HgSO4·3H2O in Cc, H and S on each other's sites, charge: 0 by ML-r2SCAN -> energy required to interchange two atoms on nearby lattice sites 3.38 eV
NaMg2GaTe4 in I-42m, Mg and Na on each other's sites, charge: 0 by ML-r²SCAN+rVV10 -> energy required to interchange two atoms on nearby lattice sites 0.19 eV
Cu4Bi4O4S5 in P2/m, interchange of one Bi atom and one Cu atom, charge: 0 by ML-r2SCAN -> energy required to interchange two atoms on nearby lattice sites 1.52 eV
Sn5As7 in C2/m, As and Sn on each other's sites, charge: 0 by ML-r²SCAN+rVV10 -> energy required to interchange two atoms on nearby lattice sites 0.42 eV
MnCa2BO5 in Ima2, interchange of one B atom and one Mn atom, charge: 0 by ML-r²SCAN+U -> energy required to interchange two atoms on nearby lattice sites 2.12 eV
GaTi3C4 in Pm-3m, interchange of one Ga atom and one Ti atom, charge: 0 by ML-r2SCAN -> energy required to interchange two atoms on nearby lattice sites 1.15 eV
Sn13O10F6 in C2/c, interchange of one F atom and one O atom, charge: 0 by ML-r2SCAN -> energy required to interchange two atoms on nearby lattice sites 0.49 eV
Zn2As2O5 in R3m, interchange of one As atom and one Zn atom, charge: 0 by ML-r2SCAN -> energy required to interchange two atoms on nearby lattice sites 2.11 eV
Co7Mn in Fm-3m, interchange of one Co atom and one Mn atom, charge: 0 by ML-r2SCAN -> energy required to interchange two atoms on nearby lattice sites -0.10 eV
YCu11P7Pd in P63/mmc, Cu and P on each other's sites, charge: 0 by ML-r2SCAN -> energy required to interchange two atoms on nearby lattice sites 1.38 eV
Po2P in Pnma, P and Po on each other's sites, charge: 0 by ML-r2SCAN -> energy required to interchange two atoms on nearby lattice sites 0.38 eV
Tl4SmLa3Si4 in P4/mmm, interchange of one Si atom and one Sm atom, charge: 0 by ML-r2SCAN -> energy required to interchange two atoms on nearby lattice sites 2.80 eV